Properties predicted by machine learning.

Pm-3m NdCd(111) on Cmc21 Zn2PN3(100)
functional: ML-r2SCAN+rVV10
remark: this method failed a lab check
work of separation: 2.1 J/m²

trigonal Sb2Te (0001)/hexagonal Mg (0001) stack
functional: ML-r2SCAN+rVV10
remark: this method failed a lab check
work of separation: 0.7 J/m²

P2/c MgWO4(110) on R-3m NaN3(01-12)
functional: ML-r2SCAN+rVV10
remark: this method failed a lab check
work of separation: 0.6 J/m²

cubic Nb3Au (100)/cubic Ir2P (100) stack, fit 2
functional: ML-r2SCAN+rVV10
remark: this method failed a lab check
work of separation: 5.8 J/m²

cubic LaCd (100)/cubic CdTe (110) stack
functional: ML-r2SCAN+rVV10
remark: this method failed a lab check
work of separation: 1.7 J/m²

tetragonal LaCuOSe (100)/tetragonal BaTiO3 (100) stack
functional: ML-r2SCAN+rVV10
remark: this method failed a lab check
work of separation: 1.4 J/m²

Pm-3m MgAu(110) on Fm-3m LaSe(100)
functional: ML-r2SCAN+rVV10
remark: this method failed a lab check
work of separation: 1.3 J/m²

hexagonal Be (0001)/hexagonal GaSb (0001) stack
functional: ML-r2SCAN+rVV10
remark: this method failed a lab check
work of separation: 1.3 J/m²

I4/mmm Ba2SnO4(001) on I4/m Nb5Se4(110)
functional: ML-r2SCAN+rVV10
remark: this method failed a lab check
work of separation: 0.8 J/m²

rhombohedral TeO3 (11-20)/orthorhombic GeAsSe (001) stack
functional: ML-r2SCAN+rVV10
remark: this method failed a lab check
work of separation: 0.9 J/m²

tetragonal AlGaAs2 (100) [zincblende (110)]/cubic Rh (100) stack
functional: ML-r2SCAN+rVV10
remark: this method failed a lab check
work of separation: 3.5 J/m²

cubic Y2O3 (110)/orthorhombic Fe3C (010) stack
functional: ML-r2SCAN+rVV10
remark: this method failed a lab check
work of separation: 2.0 J/m²

orthorhombic NdBO3 (011)/cubic ZnS (110) stack
functional: ML-r2SCAN+rVV10
remark: this method failed a lab check
work of separation: 0.8 J/m²

Fd-3m La2Hf2O7(110) on Pn-3m Cu2O(111)
functional: ML-r2SCAN+rVV10
remark: this method failed a lab check
work of separation: 1.1 J/m²

Pnnm Ti2Se(010) on R-3c Cr2O3(10-11)
functional: ML-r2SCAN+rVV10
remark: this method failed a lab check
work of separation: 3.0 J/m²

hexagonal CdS (10-10)/tetragonal Ca4Bi2O (001) stack
functional: ML-r2SCAN+rVV10
remark: this method failed a lab check
work of separation: 0.7 J/m²

monoclinic TiO (001)/cubic Si (100) stack, fit 2
functional: ML-r2SCAN+rVV10
remark: this method failed a lab check
work of separation: 2.3 J/m²

hexagonal Nb2GaC (10-10)/cubic FeS2 (100) stack
functional: ML-r2SCAN+rVV10
remark: this method failed a lab check
work of separation: 1.5 J/m²

I-42m V3S(100) on Fm-3m SrSe(100)
functional: ML-r2SCAN+rVV10
remark: this method failed a lab check
work of separation: 1.0 J/m²

P42/mnm Bi2MgO6(110) on I4mm BaSrTi2O6(100) [perovskite (110)]
functional: ML-r2SCAN+rVV10
remark: this method failed a lab check
work of separation: 1.7 J/m²

P63/mmc Ti(0001) on P63/mmc MoS2(0001)
functional: ML-r2SCAN+rVV10
remark: this method failed a lab check
work of separation: 2.3 J/m²

cubic Al (110)/tetragonal Bi2O2Te (101) stack
functional: ML-r2SCAN+rVV10
remark: this method failed a lab check
work of separation: 1.2 J/m²

I4/mmm MoSi2(110) on P63/mmc Ti2AlN(10-10)
functional: ML-r2SCAN+rVV10
remark: this method failed a lab check
work of separation: 2.3 J/m²

tetragonal CoPt (101)/tetragonal ZnSnP2 (110) stack
functional: ML-r2SCAN+rVV10
remark: this method failed a lab check
work of separation: 2.4 J/m²